Estimated by a model fitted to DFT

Crystal	Method	Remark	Work of separation per unit area [J/m²]
CdF₂(111) covered by DyH₂(111)	estimated r²SCAN+rVV10	this method failed a lab check: work of separation	2.16
Bi₂S₃(100) covered by GaAs(110)	estimated r²SCAN+rVV10	-	0.44
Fm-3m LaH2(110) on I-42d ZnSiAs2(101)	estimated r²SCAN+rVV10	this method failed a lab check: work of separation	1.54
F-43m NiMnSb(110) on Pm-3m CsBr(110)	estimated r²SCAN+rVV10	this method failed a lab check: work of separation	0.64